Machine-learning estimates, not calculations

surrogate r2SCAN+rVV10 gives fcc Al (100) on hexagonal NiSb (10-10) a W_sep of 1.38 J/m².
surrogate r2SCAN+rVV10 gives rock-salt NdTe (100) on anti-Ruddlesden-Popper Ca4P2O (001) (remark: this method failed a lab check: work of separation) a W_sep of 1.2 J/m².
surrogate r2SCAN+rVV10 gives orthorhombic YF3 (101) on trigonal HfSe2 (0001) a W_sep of 0.24 J/m².
surrogate r2SCAN+rVV10 gives Fm-3m Ir(111) on P63/mmc GaSe(0001) (remark: this method failed a lab check: work of separation) a W_sep of 0.98 J/m².
surrogate r2SCAN+rVV10 predicts that TiSi2 (010) (Cmcm) on tetragonal ZnP2 (001) (remark: this method failed a lab check: work of separation) has a W_sep of 1.82 J/m².
surrogate r2SCAN+rVV10 gives P-6m2 NbN(10-11) on Fm-3m ScSe(100) a W_sep of 2.45 J/m².
surrogate r2SCAN+rVV10 gives R-3m PdCoO2(01-15) on Pmc21 ScAlN2(100) [wurtzite (11-20)] (remark: this method failed a lab check: work of separation) a W_sep of 2.21 J/m².
surrogate r2SCAN+rVV10 predicts that Pnma PdSi(011) on Pmc21 InGaN2(010) [wurtzite (10-10)] (remark: this method failed a lab check: work of separation) has a W_sep of 3.33 J/m².
surrogate r2SCAN+rVV10 predicts that Ag (111) bonded to Nb2O5 (100) (remark: this method failed a lab check: a work of adhesion's change between two substrates) has a W_sep of 0.75 J/m².
surrogate r2SCAN+rVV10 predicts that I4/mmm MoSi2(001) on Fm-3m LaMg3(100) has a W_sep of 2.61 J/m².
surrogate r2SCAN+rVV10 gives tetragonal MoSi2 (001) on tetragonal Sn (110) a W_sep of 1.64 J/m².
surrogate r2SCAN+rVV10 predicts that fcc Pt (111) on cubic PdCu3 (110) has a W_sep of 3.63 J/m².
surrogate r2SCAN+rVV10 predicts that F-43m NiMnSb(110) on Pm-3m KMgF3(100) (remark: this method failed a lab check: work of separation) has a W_sep of 0.55 J/m².
surrogate r2SCAN+rVV10 predicts that monoclinic V2O5 (001) on hexagonal WS2 (0001) has a W_sep of 0.21 J/m².
surrogate r2SCAN+rVV10 predicts that trigonal Sb2Te (0001) on tetragonal Tb2O2Te (103) (remark: this method failed a lab check: work of separation) has a W_sep of 0.45 J/m².
surrogate r2SCAN+rVV10 gives B2 HoRh (110) on orthorhombic LaInO3 (100) (remark: this method failed a lab check: work of separation) a W_sep of 2.43 J/m².
surrogate r2SCAN+rVV10 gives 1T'-MoTe2 (001) on tetragonal W5Si3 (101) a W_sep of 1.24 J/m².
surrogate r2SCAN+rVV10 predicts that rock-salt HoS (100) on rhombohedral As (0001) has a W_sep of 0.91 J/m².
surrogate r2SCAN+rVV10 predicts that orthorhombic CsCuO (100) on half-Heusler LiZnN (110) has a W_sep of 0.84 J/m².
surrogate r2SCAN+rVV10 gives cubic Pd13Te3 (100) on tetragonal NbP (001) a W_sep of 4.48 J/m².
surrogate r2SCAN+rVV10 predicts that orthorhombic NbB (010) on orthorhombic InOF (011) (remark: this method failed a lab check: work of separation) has a W_sep of 2.95 J/m².
surrogate r2SCAN+rVV10 predicts that monoclinic Nb2O5 (100) on hexagonal Na3Sb (10-10) has a W_sep of 0.86 J/m².
surrogate r2SCAN+rVV10 gives hexagonal InN (11-20) on chalcopyrite MgGeAs2 (001) a W_sep of 2.21 J/m².
surrogate r2SCAN+rVV10 gives tetragonal BaHI (001) on rhombohedral InSe (0001) a W_sep of 0.18 J/m².
surrogate r2SCAN+rVV10 predicts that cubic ScAs (100) on cubic LuPd (110) has a W_sep of 1.69 J/m².
surrogate r2SCAN+rVV10 predicts that fluorite-type PrH2 (110) on cubic LaH2 (110) has a W_sep of 1.81 J/m².
surrogate r2SCAN+rVV10 predicts that cubic Th3P4 (110) on cubic SnF3 (110) has a W_sep of 2.21 J/m².
surrogate r2SCAN+rVV10 gives fcc Rh (111) on cubic LaSn3 (110) a W_sep of 3.15 J/m².
surrogate r2SCAN+rVV10 predicts that Cmcm Fe3Al2Si4(010) on Immm Na2PtO2(001) (remark: this method failed a lab check: work of separation) has a W_sep of 1.27 J/m².
surrogate r2SCAN+rVV10 predicts that cubic PdCu3 (110) on hexagonal Dy (0001) has a W_sep of 3.65 J/m².
surrogate r2SCAN+rVV10 predicts that tetragonal CuAu (001) on bcc Cs (111) has a W_sep of 1.01 J/m².
surrogate r2SCAN+rVV10 gives Ce (001) bonded to Mo2C (111) (remark: this method has passed no lab check, and failed one on pairs that react) a W_sep of 3.72 J/m².